These calculated values have been blurred a little, so none is exact

| Crystal | Symmetry | System | Method | Remark | Result |
|---|---|---|---|---|---|
| monoclinic ordered Hf0.5Zr0.5O2 | Pc, no. 7 | C–N defect pair (C_{O}–N_{O}), modeled as an ordered alloy | approximate HSE06 | a level of C_O–N_O may be missing | binding energy (positive if they attract) (C_O(+2) + N_O(-1) → C_O–N_O(+1)) 2.36 eV |
| HfO2 | Pca21 | C on O's site next to Y on Hf's site | approximate HSE06 | - | transition level below conduction band (+1/0) 3.1 eV |
| 4H-SiC | P63mc | B on Si's site next to interstitial O | approximate HSE06 | B_Si–O_i(+1) can rearrange into a lower defect; B_Si–O_i can rearrange into a lower defect | transition level above valence band (+1/0) 0.78 eV |